Surrogate-model predictions

estimated r²SCAN+rVV10 run on Cr(110) bonded to tugarinovite-structured MoO2(100) (remark: this method has passed no lab check, and failed one on pairs that react) finished: separation work = 2.84 J/m2
estimated r²SCAN+rVV10 run on HfMo2(110) [Fd-3m] covered by Nb3Au(100) [Pm-3n] finished: ideal work of separation (W_sep) = 4.64 J/m2
estimated r²SCAN+rVV10 run on MgAl2O4(100) [Fd-3m] covered by InGaN2(100) [Pmc21] [wurtzite (11-20)] finished: ideal work of separation (W_sep) = 3.17 J/m2
estimated r²SCAN+rVV10 run on P2/c GdTaO4(001) on P63mc AlN(11-20) finished: ideal work of separation (W_sep) = 2.88 J/m2
estimated r²SCAN+rVV10 run on Mg(0001) bonded to CuAl2-structured Ta2B(101) (remark: this method has passed no lab check, and failed one on pairs that react) finished: separation work = 2.56 J/m2
estimated r²SCAN+rVV10 run on InP(100) [F-43m] covered by V8N(110) [P42/mnm] (remark: this method failed a lab check: work of separation) finished: ideal work of separation (W_sep) = 3.81 J/m2
estimated r²SCAN+rVV10 run on Pm-3m LaSn3(100) on Pna21 ZnSiN2(100) (remark: this method failed a lab check: work of separation) finished: ideal work of separation (W_sep) = 2.09 J/m2
estimated r²SCAN+rVV10 run on GaSe(0001) [P-6m2] covered by CsICl2(01-12) [R-3m] finished: ideal work of separation (W_sep) = 0.16 J/m2